ML-r²SCAN predicts that Hf2Cu on α-Ga2O3(0001) has an interfacial energy per unit area (γ_int) of -4.45 J m⁻².
ML-r²SCAN predicts that BePd on Ge(111) has an interfacial energy per unit area (γ_int) of 0.62 J m⁻².
ML-r²SCAN gives Sc5Si3 deposited on Si(111), with interfacial C an interfacial energy per unit area (γ_int) of 0.60 J m⁻².
ML-r²SCAN predicts that Ni2P deposited on Ge(110) has an interfacial energy per unit area (γ_int) of 0.78 J m⁻².
ML-r²SCAN predicts that PtSi deposited on GaN(000-1) has an interfacial energy per unit area (γ_int) of 1.09 J m⁻².
ML-r²SCAN gives CoGa3 deposited on Ga2AsSb(110) an interfacial energy per unit area (γ_int) of 0.79 J m⁻².
ML-r²SCAN predicts that WB2 on 4H-SiC(0001) has an interfacial energy per unit area (γ_int) of 1.33 J m⁻².
ML-r²SCAN gives RuO2 deposited on SiGe(100) an interfacial energy per unit area (γ_int) of -3.71 J m⁻².
ML-r²SCAN predicts that Lu3Si5 deposited on 3C-SiC(110) has an interfacial energy per unit area (γ_int) of 1.78 J m⁻².
ML-r²SCAN predicts that CuS on Ge(001) has an interfacial energy per unit area (γ_int) of 0.33 J m⁻².
ML-r²SCAN gives ZrNi on Si(111), with segregated Ba an interfacial energy per unit area (γ_int) of -0.25 J m⁻².
ML-r²SCAN predicts that LaB6 on GaN(10-10) has an interfacial energy per unit area (γ_int) of 1.86 J m⁻².
ML-r²SCAN predicts that YPd3 deposited on AlGaAs2(001) has an interfacial energy per unit area (γ_int) of 0.32 J m⁻².
ML-r²SCAN predicts that Ti2AlC deposited on AlGaAs2(001) has an interfacial energy per unit area (γ_int) of 0.20 J m⁻².
ML-r²SCAN gives TaV2 deposited on InAlAs2(001) an interfacial energy per unit area (γ_int) of 0.27 J m⁻².
ML-r²SCAN gives Pd2B on Si(001), with segregated Au an interfacial energy per unit area (γ_int) of 0.28 J m⁻².
ML-r²SCAN gives ErSb deposited on diamond(110) an interfacial energy per unit area (γ_int) of 4.33 J m⁻².
ML-r²SCAN gives Ni2Ge deposited on 4H-SiC(000-1) an interfacial energy per unit area (γ_int) of 1.42 J m⁻².
ML-r²SCAN predicts that V3Pd deposited on ZnS(001) has an interfacial energy per unit area (γ_int) of 0.66 J m⁻².
ML-r²SCAN predicts that Hf5Ga3 on AlN(10-10) has an interfacial energy per unit area (γ_int) of 1.75 J m⁻².
ML-r²SCAN gives YIn on CdS(0001) an interfacial energy per unit area (γ_int) of -2.15 J m⁻².
ML-r²SCAN gives LaZn5 on InGaAs2(001) an interfacial energy per unit area (γ_int) of -0.11 J m⁻².
ML-r²SCAN predicts that TaIr on SiGe(110) has an interfacial energy per unit area (γ_int) of 0.70 J m⁻².
ML-r²SCAN predicts that CoSi deposited on AlGaN2(0001) has an interfacial energy per unit area (γ_int) of 2.00 J m⁻².
ML-r²SCAN predicts that NbC deposited on GaN(0001) has an interfacial energy per unit area (γ_int) of -0.08 J m⁻².
ML-r²SCAN gives SrVO3 deposited on Si(110), with interfacial Sb an interfacial energy per unit area (γ_int) of -1.57 J m⁻².
ML-r²SCAN predicts that Gd3Si5 on InAlAs2(110) has an interfacial energy per unit area (γ_int) of -0.03 J m⁻².
ML-r²SCAN predicts that CrP2 deposited on Si(111) has an interfacial energy per unit area (γ_int) of 1.25 J m⁻².
ML-r²SCAN gives PtZn on GaP(110) an interfacial energy per unit area (γ_int) of 0.88 J m⁻².
ML-r²SCAN gives Mo2B deposited on ZnS(110) an interfacial energy per unit area (γ_int) of 1.68 J m⁻².
ML-r²SCAN gives LaIr2 deposited on Ga2AsSb(001) an interfacial energy per unit area (γ_int) of 0.12 J m⁻².
ML-r²SCAN predicts that YGa on diamond(001) has an interfacial energy per unit area (γ_int) of 3.39 J m⁻².